Compound; Space group; Case; Method; Remark; Result
Ta24Ti7VN48; R3m; -; ML-DFT-PBEsol; -; bulk modulus 269 GPa
ordered Mg0.75Zn0.25Te; No. 121; magnesium vacancy defect; ML-r2SCAN+rVV10 with HSE06 band edges; further charges may be stable; transition level above valence band (+1/0) 0.40 eV
a-ZnTiO3 on 4H-SiC; -; -; ML-r2SCAN with hybrid band edges; "a learned potential made the glass; this method failed a lab check"; electron barrier -0.16 eV
AlF3(10-11)/trigonal SiO2(10-10), coincidence cell 3; -; -; ML-r2SCAN+rVV10 with HSE06 band edges; -; valence offset (film less substrate) -2.24 eV